Estimates for ideal, clean interfaces

When Fe2P-structured Pd2Si(10−11) with a Zr(0001) overlayer is calculated with ML-r2SCAN+rVV10 (remark: this method has passed no lab check, and failed one on pairs that react), the work of separation is 3.79 J/m².
We ran ML-r2SCAN+rVV10 on a ZrSi(001) (Cmcm)/In(110) (I4/mmm) junction and found that its work of separation is 1.61 J/m².
We ran ML-r2SCAN+rVV10 on a CoSn2(101) (I4/mcm)/Pb(100) (Fm-3m) junction and found that its work of separation is 0.95 J/m².
When a NaInS2(10-14) (R-3m)/CaGeN2(001) (I-42d) junction is calculated with ML-r2SCAN+rVV10, the work of separation is 1.13 J/m².